Estimated by a model fitted to DFT

ML-r2SCAN+rVV10 gives cubic HgF2(110) covered by tetragonal BaO2(001) a separation work of 1.02 J/m².

ML-r2SCAN+rVV10 predicts that Pnma Sb2S3(100) on P4/nmm BiOF(001) has a separation work of 0.26 J/m².

ML-r2SCAN+rVV10 gives tetragonal PdHg(101) covered by cubic TmAu(110) a separation work of 2.46 J/m².

ML-r2SCAN+rVV10 gives cubic VH2(110) covered by orthorhombic Ni3B(010) a separation work of 4.47 J/m².